Machine-learning estimates, not calculations

With surrogate r2SCAN+rVV10, we obtain for cubic TbHg (111) covered by orthorhombic CaTi2O4 (001) a work of separation per unit area of 2.06 J/m^2.
Calculations on tetragonal BaMoO4 (001) covered by orthorhombic SrHfO3 (010) with surrogate r2SCAN+rVV10 yield a work of separation per unit area of 1.47 J/m^2.
Calculations on tetragonal TiSb2 (101) covered by AuCu3-type TmIn3 (100) with surrogate r2SCAN+rVV10 yield a work of separation per unit area of 1.69 J/m^2.
Calculations on P-421c Pd4Se(100) on Pm-3m ThTe(110) with surrogate r2SCAN+rVV10 yield a work of separation per unit area of 3.5 J/m^2.
Calculations on CaZrO3 (001) (orthorhombic perovskite structure) covered by NiAl (110) with surrogate r2SCAN+rVV10 (remark: this method failed a lab check: a work of adhesion's change between two substrates) yield an interface separation energy of 1.35 J/m^2.
With surrogate r2SCAN+rVV10, we obtain for hexagonal K3Bi (0001) covered by hexagonal PbI2 (0001) [4H polytype] a work of separation per unit area of 0.25 J/m^2.
With surrogate r2SCAN+rVV10, we obtain for α-Pa (101) covered by cubic HfW2 (100) a work of separation per unit area of 4.7 J/m^2.
Calculations on Mg(0001) on MoO2(100) (tugarinovite structure) with surrogate r2SCAN+rVV10 (remark: this method has passed no lab check, and failed one on pairs that react) yield an interface separation energy of 1.87 J/m^2.
Calculations on tetragonal W5Si3 (110) covered by orthorhombic RuB2 (001) with surrogate r2SCAN+rVV10 yield a work of separation per unit area of 4.82 J/m^2.
Calculations on P63/mmc Ru2B3(10-10) on P63/mmc Co(0001) with surrogate r2SCAN+rVV10 yield a work of separation per unit area of 4.48 J/m^2.
Calculations on rhombohedral NaYS2 (10-14) covered by cubic ScSe (100) with surrogate r2SCAN+rVV10 (remark: this method failed a lab check: work of separation) yield a work of separation per unit area of 1.19 J/m^2.
With surrogate r2SCAN+rVV10, we obtain for hexagonal WC (10-10) covered by TaN (10-11) (P-6m2) a work of separation per unit area of 5.33 J/m^2.
Calculations on I41/amd Mo2N(100) on P63/mmc Co(10-10) with surrogate r2SCAN+rVV10 yield a work of separation per unit area of 3.57 J/m^2.
Calculations on I-42d CuInS2(110) on Fm-3m Mg2Ge(110) with surrogate r2SCAN+rVV10 yield a work of separation per unit area of 1.03 J/m^2.
Calculations on Pm-3m PrMg(111) on P6222 NbSi2(0001) with surrogate r2SCAN+rVV10 yield a work of separation per unit area of 2.62 J/m^2.
Calculations on cubic Li3Sb (100) covered by tetragonal InGaSb2 (001) [zincblende (100)] with surrogate r2SCAN+rVV10 yield a work of separation per unit area of 1.54 J/m^2.